Machine-learning estimates, not calculations

Q: What does ML-predicted r²SCAN+rVV10 give for a film of Ni5Ge3 (100) on Au (110)?
A: The ideal work of separation is 2.7 J m-2.

Task: estimate the ML-predicted r²SCAN+rVV10 result for a film of hexagonal NbN (10-10) on Tm (10-10).
Answer: ideal work of separation 3.5 J m-2

Task: estimate the ML-predicted r²SCAN+rVV10 result for the K (110)/Ca-terminated CaTiO3 (010) interface (remark: this method failed a lab check: a work of adhesion's change between two substrates).
Answer: ideal work of separation 0.3 J m-2

Task: estimate the ML-predicted r²SCAN+rVV10 result for a film of Be (10-11) on SrAgP (10-10) (remark: this method failed a lab check: work of separation).
Answer: ideal work of separation 1.1 J m-2

Q: What does ML-predicted r²SCAN+rVV10 give for Cd(0001) on MoO2(−101) (tugarinovite structure) (remark: this method has passed no lab check, and failed one on pairs that react)?
A: The ideal work of separation is 0.6 J m-2.

Q: What does ML-predicted r²SCAN+rVV10 give for a film of Cr2O3 (0001) on CaCd2As2 (0001)?
A: The ideal work of separation is 1.2 J m-2.

Task: estimate the ML-predicted r²SCAN+rVV10 result for a film of CaZrO3 (010) on Cu2ZnSnSe4 (100).
Answer: ideal work of separation 0.6 J m-2

Task: estimate the ML-predicted r²SCAN+rVV10 result for Fm-3m HgPo(110) on C2/m CuAl(11-2).
Answer: ideal work of separation 1.8 J m-2

Q: What does ML-predicted r²SCAN+rVV10 give for a film of InTaO4 (010) on PtS (101)?
A: The ideal work of separation is 0.7 J m-2.

Task: estimate the ML-predicted r²SCAN+rVV10 result for F-43m InP(110) on P3121 B2O3(01-11).
Answer: ideal work of separation 0.2 J m-2

Q: What does ML-predicted r²SCAN+rVV10 give for a film of V3Sn (110) on FePd (001)?
A: The ideal work of separation is 6.2 J m-2.

Q: What does ML-predicted r²SCAN+rVV10 give for a film of ThN (100) on LaNi2 (111)?
A: The ideal work of separation is 1.9 J m-2.

Q: What does ML-predicted r²SCAN+rVV10 give for a film of Ni2In3 (0001) on Pd4Se (110)?
A: The ideal work of separation is 3.5 J m-2.

Task: estimate the ML-predicted r²SCAN+rVV10 result for a film of Tc (0001) on PbSe (111) (remark: this method failed a lab check: work of separation).
Answer: ideal work of separation 1.3 J m-2

Task: estimate the ML-predicted r²SCAN+rVV10 result for a film of TiRu (100) on AlB2 (0001).
Answer: ideal work of separation 5.5 J m-2

Task: estimate the ML-predicted r²SCAN+rVV10 result for a film of V5Si3 (100) on NdTe (100).
Answer: ideal work of separation 2.4 J m-2